# Machine-learning estimates for materials that may not exist (not simulated directly)

With ML-r2SCAN+rVV10, we obtain for BaScSb4 (space group Pm) an estimated band gap of 0.00 eV.
With ML-HSE, we obtain for Cd3SiO6 (space group R-3) an estimated band gap of 2.17 eV.